At the ML-DFT-r2SCAN level, crystalline TaV on top of amorphous ZrO2, with 7 O/nm² at the interface (remark: a learned potential made the glass) shows a unrelaxed work of separation of 3.04 J/m².
At the ML-DFT-HSE06 level, non-crystalline Si0.53Al0.47OxNy (N/(N+O) = 0.34) (remark: a learned potential made the glass) shows an estimated gap with tail states of 4.45 eV.
According to ML-HSE06 with spin–orbit coupling, In0.5Ga0.5As0.875P0.125/Al0.0625Ga0.9375As on MgS(110) (remark: this method failed a lab check) has an electron barrier from the first layer into the second of 0.27 eV.
According to ML-DFT-r2SCAN, YPd2Sc3 in P4/mmm has an estimated band gap of 0.00 eV.
According to ML-DFT-r2SCAN, a-SiO2/(Tb,La)Ox/a-HfO2 (Tb:La = 75:25 in the interlayer) (remark: a learned potential made the glass; this method failed a lab check; the HfO2 is largely crystalline) has a threshold shift of -0.477 V.
At the ML-DFT-r2SCAN level, Sr6Ge6Te9Ir2Se6 in Cm shows an electronic permittivity of 11.2.
At the ML-DFT-r2SCAN level, the (100) surface of Ca2Bi2O5 in P21/c (from the bulk band edges) shows an ionization energy of 4.93 eV.
According to ML-r2SCAN and r2SCAN+rVV10, Bi2CaO4 in C2/m has an electronic permittivity of 4.86.
According to an ML model of the study of a defect (r2SCAN+rVV10, against HSE06's band edges), a H interstitial in AsP in Pnnm (remark: further charges may be stable) has a defect's formation energy in mid-gap, under the growth that favours it of 1.38 eV.
At the ML-r2SCAN+rVV10 level, Cr3Al2CuS8 in R3m shows a formation energy of -1.09 eV per atom.
At the ML model of the study of a defect (r2SCAN, against HSE06's band edges) level, S on Se's site in Cu3TaSe4 in P-43m (remark: further charges may be stable) shows a defect's formation energy in mid-gap, under the growth that favours it of 0.19 eV.
According to ML-DFT-r2SCAN, InMnBS4 in P4122 (at 300 K) has an isotopically pure lattice thermal conductivity of 2.99 W/(m K).
According to ML-r2SCANh, TbRbO2 in R-3m (remark: 4f levels left out) has an estimated band gap of 4.91 eV.
According to ML-r2SCAN+U, Cr2La2SrO7 in I4/mmm has a hole mass of 3.9 m_e.
At the ML-DFT-r2SCAN level, non-crystalline Si0.74Ti0.1Y0.08Mg0.08O1.88 (remark: a learned potential made the glass) shows a formation energy of -3.00 eV/atom.
According to ML-RPBE, a (121)-oriented surface of Ir5Ru4Nb4 in I4/m has an adsorption energy of N by RPBE of -1.09 eV.
According to ML-DFT-r2SCAN, a (001)-oriented surface of Cr2LaAs2 in I4/mmm has a surface energy of 1.05 J/m².
According to ML-DFT-r2SCAN, a (113)-oriented surface of CuLaGeN in P4/nmm has an adsorption energy of O by r2SCAN of -1.01 eV.
According to ML-DFT-PBEsol, SnMg5Ca6 in Cmmm has a phonon-limited resistivity at 300 K of 23.4 μΩ cm.
According to ML-DFT-r2SCAN, TaTbO4 in C2/c has an electronic permittivity of 4.31.
According to ML-HSEsol, Ga5Pb3AgI12 in P1 has an estimated band gap of 2.49 eV.
At the ML-r2SCAN+rVV10 with HSE06 band edges level, H at the S position in ZrS2 in R-3m (remark: further charges may be stable) shows a transition level above valence band (0/-1) of 1.64 eV.
At the ML-DFT-r2SCAN level, Co/Sc site exchange in CoSc4P in P4/mcc (charge: 0) shows an energy to exchange two nearby atoms of 2.32 eV.
At the ML-DFT-r2SCAN level, Os2Sn7MnMg4 in Cmcm shows a shear modulus of 41.5 GPa.
According to ML-r2SCAN+rVV10, Fm-3m Th(111) on a Fm-3m BaF2(111) substrate (remark: this method failed a lab check) has a work of separation of 0.69 J/m².
At the ML-r2SCAN+rVV10 level, Pd(001)/NbO(110) (remark: this method failed a lab check) shows a work of separation of 3.66 J/m².
At the ML-DFT-r2SCAN level, Tc3Ru on amorphous Al2O3 (remark: a learned potential made the glass; this method failed a lab check) shows an effective work function of 4.26 eV.
At the ML-DFT-r2SCAN level, a-B14Co77W9 (remark: a learned potential made the glass) shows a formation energy of 0.12 eV/atom.
According to ML-DFT-r2SCAN, a (061)-oriented surface of Co2ScLa2 in Cmmm has a surface energy of 0.86 J/m².
According to ML-DFT-r2SCAN, a (0001)-oriented surface of Rh5Si3 in P-3m1 has a surface energy of 1.80 J/m².
At the ML-DFT-r2SCAN level, a neutral Si monovacancy in MnLi4Si2S7 in Cc (Si-rich) shows a formation energy of 4.36 eV.
According to ML-r2SCAN with HSE06 band edges, Mg on Cu's site in MgCu7O8 in P3m1 (in the growth that favours it most) (remark: further charges may be stable) has a formation energy with Fermi level in mid gap of 0.60 eV.